A fitted model's guesses for real and hypothetical materials.

Calculations on non-crystalline 65.6HfO₂-30.2ZrO₂-4.2Al₂O₃ (mol%) with ML-r2SCAN+rVV10 (remark: a learned potential made the glass) yield a Young's modulus of 148 GPa.
Calculations on non-crystalline 51.5B₂O₃-25.8SiO₂-22.7TiO₂ (mol%) with ML-r2SCAN+rVV10 (remark: a learned potential made the glass) yield a Young's modulus of 37.6 GPa.
Calculations on non-crystalline C₉₁B₅N₄ (mass density 3.233 g cm⁻³) with ML-r2SCAN+rVV10 (remark: a learned potential made the glass) yield a Young's modulus of 722 GPa.
Calculations on amorphous Al41Se29Te30 with ML-r2SCAN+rVV10 (remark: a learned potential made the glass) yield a Young's modulus of 33.6 GPa.
With ML-r2SCAN+rVV10, we obtain for non-crystalline Ag₃₀As₁₄Se₅₆ (remark: a learned potential made the glass) a Young's modulus of 28.7 GPa.
With ML-r2SCAN, we obtain for non-crystalline Fe₅₁P₃₀B₁₉ (remark: a learned potential made the glass; the modulus is about 15% above a fully relaxed glass's) a Young's modulus of 165 GPa.
With ML-r2SCAN+rVV10, we obtain for non-crystalline As₆Se₉₄ (remark: a learned potential made the glass) a Young's modulus of 11.6 GPa.
Calculations on amorphous Hf64Ti24Zr12 oxide with ML-r2SCAN+rVV10 (remark: a learned potential made the glass) yield a Young's modulus of 143 GPa.
Calculations on amorphous Ge23Sb33Se44 with ML-r2SCAN+rVV10 (remark: a learned potential made the glass) yield a Young's modulus of 25.7 GPa.
Calculations on amorphous Si44Al28Y17Zn11 oxide with ML-r2SCAN+rVV10 (remark: a learned potential made the glass) yield a Young's modulus of 92 GPa.
With ML-r2SCAN+rVV10, we obtain for amorphous Al74Si19Hf7 oxide (remark: a learned potential made the glass) a Young's modulus of 137 GPa.
With ML-r2SCAN, we obtain for amorphous Ti61B14Ni16Sr9 (remark: a learned potential made the glass; the modulus is about 15% above a fully relaxed glass's) a Young's modulus of 81 GPa.
Calculations on non-crystalline 63Al₂O₃-37Y₂O₃ (mol%) with ML-r2SCAN+rVV10 (remark: a learned potential made the glass) yield a Young's modulus of 126 GPa.
Calculations on non-crystalline B₆₅P₂₄Co₁₁ with ML-r2SCAN (remark: a learned potential made the glass; the modulus is about 15% above a fully relaxed glass's) yield a Young's modulus of 174 GPa.
With ML-r2SCAN+rVV10, we obtain for non-crystalline Si₁₂Sb₁₄Se₇₄ (remark: a learned potential made the glass) a Young's modulus of 14.4 GPa.
With ML-r2SCAN+rVV10, we obtain for non-crystalline 60Ta₂O₅-40Al₂O₃ (mol%) (remark: a learned potential made the glass) a Young's modulus of 102 GPa.